Estimates, from a fitted model

For each compound: ML-estimated highest phonon frequency [cm⁻¹]; ML-estimated bulk modulus [GPa]; ML-estimated energy of formation [eV/at.]
Mn0.5Fe0.5CO3 = 1434, 110, -1.68
Rb2BiAgF6 = 456, 43, -2.35
Cs3SbSe4 = 245, 14, -1.04
MnWPb2O6 = 792, 110, -1.84
K3Bi2Br9 = 190, 14, -1.29
Cd2CoWO6 = 786, 160, -1.71
S0.87Se0.13 = 474, 10, -0.02
Nd2(Zn2Ga)3 (P-62m) = 229, 79, -0.46
HfSiO3.92S0.08 = 1023, 240, -3.52
orthorhombic LiNSTi (No. 62) = 684, 80, -1.50
Cu2SiO4 = 955, 100, -1.79
Rb6InPt3I15 = 196, 13, -0.98
K2Pt12As7 = 263, 140, -0.39
BaS4Mo = 505, 30, -1.19
Cs2PtN2 = 1073, 27, -0.26
Ba2CoK2(SO)2 = 592, 43, -1.94
Ba6SrNb2TeO15 = 789, 100, -2.96
Mg2As1.75P0.25O7 = 1089, 110, -2.25
Cr1.54Ga0.46O3 = 708, 220, -2.36
NdEr6FeSe3O9 = 617, 120, -3.28
Hg0.93Cd0.07Te = 146, 44, -0.18
Rb2OsCl6 = 348, 15, -1.45
CaH2CBrO3 = 3270, 37, -1.71
Fe0.8Co0.2Ge2 = 295, 130, -0.09
CsK2Sn2I9 = 175, 10, -1.00
CaNb2Ni2 = 276, 120, -0.13
FeNaP = 377, 56, -0.54
CaPt0.8Ir0.2O3 = 669, 160, -1.81
Li3NbO8 = 873, 58, -1.68
TbH2F (R-3m) = 1355, 77, -1.88
Cs2Sr3PtBr12 = 220, 14, -1.79
V2SeO6 = 968, 61, -1.93